Estimates, from a fitted model

Columns: ML-estimated fusion temperature [kelvin]; ML-estimated formation enthalpy [eV atom⁻¹]; ML-estimated Debye temperature θ_D [K]
SrTmCuS3: 1594, -1.92, 286
Cl<sub>3</sub>PtRb: 702, -1.25, 139
V<sub>3</sub>Mo<sub>2</sub>: 2236, -0.11, 393
RbSe<sub>2</sub>: 714, -0.74, 144
Mo<sub>2.06</sub>S<sub>2.94</sub>Se<sub>0.06</sub>: 1515, -0.81, 322
CsF<sub>4</sub>Ho: 1220, -3.96, 238
LaBiO<sub>3</sub> (Pnma, No. 62): 1665, -2.48, 276
TeBr<sub>2</sub> (tellurium(II) bromide): 495, -0.32, 125
Cd<sub>2</sub>BiPO<sub>6</sub>: 1287, -1.82, 314
MnTl2Sb2PtS7: 900, -0.47, 176
Mg4Si3C: 1237, -0.10, 529
Cu<sub>2</sub>S<sub>3</sub>: 892, -0.20, 300
PtSi<sub>2</sub> (Pa-3, No. 205): 1463, -0.44, 354
YFe1.9Co0.1: 1466, -0.12, 331
Pr<sub>4</sub>As<sub>3</sub>: 2016, -1.44, 240
ordered FeI<sub>0.5</sub>Br<sub>2.5</sub>: 611, -0.63, 138
Ni3SbPSe4: 1072, -0.38, 266
Cu<sub>0.43</sub>Pd<sub>0.57</sub> (Fm-3m, No. 225): 1367, -0.11, 299
Te<sub>2</sub>I<sub>6</sub>O<sub>27</sub>: 593, -0.32, 274
Rb0.4Cs0.6Cl: 881, -2.27, 160
Fm-3m YH3Cl6: 420, -1.51, 193
K<sub>6</sub>Nd<sub>2</sub>Y<sub>3</sub>Br<sub>21</sub>: 920, -2.16, 147
TiRu<sub>8</sub>: 2217, -0.13, 469
Ca<sub>0.1</sub>Sr<sub>0.9</sub>F<sub>2</sub>: 1584, -4.22, 384